## rhombohedral CsHfPb$_{4}$Cl$_{13}$ (R-3m, rhombohedral)
ML-HSE06 results
estimated E$_{gap}$: 4.69 eV

## trigonal RbTlSe$_{2}$O$_{8}$ (P-3, trigonal)
ML-HSE06 results
estimated E$_{gap}$: 3.77 eV

## hexagonal lanthanum oxide (La$_{2}$O$_{3}$) (P6$_{3}$/m, hexagonal)
ML-GW (G0W0@r²SCAN) results
estimated E$_{gap}$: 5.45 eV

## GdYH2Br4 (P-6m2)
ML-HSE06 results
estimated E$_{gap}$: 4.57 eV

## tetragonal LaVGe$_{2}$O$_{6}$ (P4/nmm, tetragonal)
ML-DD-RSH-CAM with spin-orbit coupling results
estimated E$_{gap}$: 3.49 eV

## rhombohedral K$_{4}$SrI$_{6}$ (R-3c, rhombohedral)
ML-HSE06 results
estimated E$_{gap}$: 4.88 eV

## hexagonal CoCr$_{3}$S$_{6}$ (P6$_{3}$22, hexagonal)
ML-HSE06 results
estimated E$_{gap}$: 0.48 eV

## monoclinic YBiTe$_{3}$ (P2$_{1}$/m, monoclinic)
ML-G0W0 with spin-orbit coupling results
estimated E$_{gap}$: 1.31 eV

## orthorhombic FeGa$_{2}$S$_{5}$ (Pnma, orthorhombic)
ML-HSE06 results
estimated E$_{gap}$: 1.43 eV

## orthorhombic magnesium dodecahydro-closo-dodecaborate (MgB$_{12}$H$_{12}$) (Cmc2$_{1}$, orthorhombic)
ML-HSE06 results
estimated E$_{gap}$: 6.01 eV

## monoclinic Ti$_{2}$O$_{3}$(TeO$_{3}$) (P2$_{1}$/c, monoclinic)
ML-HSE06 results
estimated E$_{gap}$: 3.76 eV

## trigonal AgSr$_{2}$InS$_{4}$ (P-3m1, trigonal)
ML-G0W0@HSE06 with spin-orbit coupling results
estimated E$_{gap}$: 1.54 eV

## rhombohedral Lu$_{30}$ScInTe$_{16}$O$_{32}$ (R-3m, rhombohedral)
ML-GW (G0W0@r²SCAN) results
estimated E$_{gap}$: 2.09 eV

## orthorhombic Ca$_{2}$MgAsP (Cmc2$_{1}$, orthorhombic)
ML-HSE06 results
estimated E$_{gap}$: 1.88 eV

## LiMg6NbCd3Te8 (Pmn21)
ML-HSE06 results
estimated E$_{gap}$: 1.03 eV

## monoclinic Mg$_{3}$SnSbN$_{5}$ (P2$_{1}$, monoclinic)
ML-HSE06 results
estimated E$_{gap}$: 2.52 eV